ML estimates for materials that may not exist:

compound  space group  theory  result
Al1 Ga2 Ir4 Ni1  P4/mmm, #123  ML-r2SCAN  interband ε<sub>2</sub> at 1 eV 24
Nd3 Ni4 Sb2 Zr1  R-3m, #166  ML-r2SCAN  modulus of elasticity 98 GPa
S8 Sn3 Te1  R-3m, #166  ML-r2SCAN with spin–orbit coupling  k-linear conduction-band spin-splitting coefficient 0.000 eV Å
Sc4 Se5 Sr1  C2/m, #12  ML-r2SCAN  unscreened free-electron (Drude) plasma energy 3.2 eV
Bi3 Hg4 Pb1  I4/mmm, #139  ML-r2SCAN  negative of the ratio of the real to the imaginary part of the permittivity at 633 nm 0.7
Bi1 Pt3 Y2 Zn4  P-4m2, #115  ML-r2SCAN  interband ε<sub>2</sub> at 2 eV 16
interface of aluminum antimonide with Al<sub>0.9375</sub>In<sub>0.0625</sub>P on a (001) GaAs substrate  -  ML-HSE06 with spin–orbit coupling  predicted bandgap of AlSb 0.7 eV
CeH36C22O5F3  R-3m  ML-r2SCAN+rVV10  spacing between the uppermost valence band and the next one of like spin 0.88 eV